# Output of a DFT surrogate for possibly hypothetical materials (not calculations)

Q: What does ML-r2SCAN+U give for SrAg2MgV2O8 (C2/c)?
A: The me* is 3 m_e.

Q: What does ML-r2SCAN meta-GGA give for LiInAl4S8 (F-43m)?
A: The electronic contribution to the dielectric constant from r2SCAN is 5.7.